Surrogate-model predictions

surrogate HSE06 predicts that a complex of indium in place of one lanthanum atom and an iron interstitial in hexagonal La2O3 in P-3m1 (remark: shallow levels aren't counted) has a +1/0 ionization level above the VBM of 3.42 eV.
surrogate HSE06 predicts that a Be_Y substitution paired with Te at an O site in bixbyite Y2O3 (remark: shallow levels aren't counted) has a ε(+4/+3) referenced to the valence band edge of 0.32 eV.
surrogate HSE06 predicts that a complex of beryllium on the hafnium site and silicon in place of one hafnium atom in m-HfO2 (remark: shallow levels aren't counted) has a -3/-4 level relative to the VBM of 5.43 eV.
ML-HSE06 gives the nearest-neighbour pair of an extra C atom between lattice sites and substitutional Ag on the Si site in diamond cubic Si in Fd-3m (remark: shallow levels aren't counted) a thermodynamic charge transition level (-1/-2) from the valence band of 1.14 eV.